Machine-learning estimates, not calculations

SnO2 (space group P42/mnm), Nb_int^+1, rutile / ML-estimated r2SCAN / migration barrier 1.39 eV
Si2N2O, diffusing Re interstitials carrying total charge +1, orthorhombic / surrogate r2SCAN / rate-limiting migration barrier 0.95 eV
YOF (space group R-3m), Te migration by the interstitial mechanism, rhombohedral, charge +2 / ML-HSE06 / energy barrier for diffusion (excluding formation) 1.76 eV
BeO (space group P63mc), Nb_Be-V_Be pair with charge -1, wurtzite / estimated HSE06 / migration energy 3.01 eV
BAs, interstitially diffusing Zr in charge state +1, zinc-blende / ML-HSE06 / rate-limiting migration barrier 2.26 eV
AlN, interstitial Se atom carrying total charge +2, wurtzite / ML-predicted HSE06 / hopping barrier for long-range diffusion 1.67 eV
GaAs (space group F-43m), Mg migration by the interstitial mechanism, zinc-blende, charge 0 / ML-predicted HSE06 / rate-limiting migration barrier 1.26 eV
ZnO, diffusing In interstitials [+3], wurtzite / ML-estimated r2SCAN / migration energy 1.1 eV
TiO2 (space group I41/amd), interstitially diffusing Mn with charge +2, anatase / ML-estimated HSE06 / migration barrier 0.84 eV
quartz-type GeO2, H on interstitial sites in the -1 charge state / ML-estimated r2SCAN / migration energy 0.59 eV
CoSi2 (space group Fm-3m), He interstitial, fluorite-type / ML-estimated r2SCAN / long-range migration barrier 0.36 eV
ZrO2 (space group P21/c), Ge atom at an interstitial site, q = +2, monoclinic / surrogate r2SCAN / activation energy for migration 2.94 eV
zinc-blende ZnSe, F_Se + V_Se complex, q = -1 / ML-predicted r2SCAN / kinetic barrier to long-range diffusion 2.26 eV
ZnS (space group F-43m), Zr_Zn + V_Zn complex [0], zinc-blende / surrogate HSE06 / migration barrier 1.63 eV
SiC (space group F-43m), vacancy-mediated Sr diffusion, 3C, on C's site, paired with a vacancy of C, charge -4 / ML-estimated HSE06 / diffusion barrier 4.45 eV
LiTaO3 (space group R3c), W interstitial in charge state +4, rhombohedral / ML-estimated HSE06 / energy barrier for diffusion (excluding formation) 3.3 eV
MgO (space group Fm-3m), +2 state of the He interstitial, rock-salt / ML-estimated r2SCAN / migration barrier 1.11 eV
SrTiO3, -1 state of H in interstitial configuration, tetragonal / ML-predicted r2SCAN / rate-limiting migration barrier 0.91 eV
germanium, vacancy-assisted Ti on Ge sites (with V_Ge) [0] / ML-HSE06 / migration energy 1.47 eV
CdTe, interstitial vanadium diffusion, +3 charge state / surrogate HSE06 / migration barrier 1.18 eV
Si3N4 (space group P63/m), interstitial As atoms carrying total charge 0, β-phase / ML-predicted r2SCAN / long-range migration barrier 0.27 eV
SnO (space group P4/nmm), -2 state of S on interstitial sites, tetragonal / surrogate HSE06 / hopping barrier for long-range diffusion 0.59 eV
Ga2O3 (space group C2/m), Ni migration by the vacancy mechanism, β-phase, on Ga's site, paired with a vacancy of Ga, charge -2 / ML-r2SCAN / kinetic barrier to long-range diffusion 2.28 eV
Cu2O, 0 state of Cr_i, cuprite / surrogate r2SCAN / kinetic barrier to long-range diffusion 0.65 eV
garnet Y3Al5O12, Ge atom at an interstitial site in charge state +2 / surrogate r2SCAN / migration barrier 0.9 eV
HfO2 (space group P21/c), interstitially diffusing Ru carrying total charge +2, monoclinic / ML-HSE06 / activation energy for migration 3.69 eV
HfZrO4 (space group Pc), migration of interstitial N, ordered ferroelectric, charge +5 / ML-predicted r2SCAN / hopping barrier for long-range diffusion 1.6 eV
Si (space group Fd-3m), Nb migration by the vacancy mechanism, diamond-cubic, on Si's site, paired with a vacancy of Si, charge +1 / ML-HSE06 / hopping barrier for long-range diffusion 1.93 eV
Sc2O3, Pd in interstitial configuration [+2], bixbyite / ML-HSE06 / migration barrier 1.87 eV
ZnTe, -1 state of I(i), zinc-blende / ML-predicted r2SCAN / long-range migration barrier 1.09 eV
TaN, substitutional Mg on the N sublattice diffusing with a N vacancy, WC-type / surrogate r2SCAN / diffusion barrier 4.43 eV
bixbyite In2O3, Te on interstitial sites [+2] / surrogate HSE06 / migration energy 1.39 eV